Task: estimate the ML-r2SCAN result for rhombohedral Y<sub>2</sub>AsS (R-3).
Answer: states at the Fermi level 0.31 per eV per atom

Task: estimate the ML-r2SCAN result for tetragonal Au<sub>2</sub>YGe<sub>2</sub> (P4/nmm).
Answer: states at the Fermi level 0.31 per eV per atom

Q: What does ML-r2SCAN give for orthorhombic GaCuTi<sub>3</sub> (Cmcm)?
A: The states at the Fermi level is 0.58 per eV per atom.

Task: estimate the ML-r2SCAN result for monoclinic CoMgScSi<sub>2</sub> (P2).
Answer: states at the Fermi level 0.41 per eV per atom

Task: estimate the ML-r2SCAN result for tetragonal Cu<sub>2</sub>Y<sub>3</sub> (P4/mbm).
Answer: states at the Fermi level 1.0 per eV per atom

Q: What does ML-r2SCAN give for cubic InAg<sub>2</sub>Sm (F-43m)?
A: The states at the Fermi level is 0.34 per eV per atom.

Task: estimate the ML-r2SCAN result for orthorhombic GaPdSr (Pnma).
Answer: states at the Fermi level 0.57 per eV per atom

Task: estimate the ML-r2SCAN result for rhombohedral GaPtNiTi (R-3m).
Answer: states at the Fermi level 0.64 per eV per atom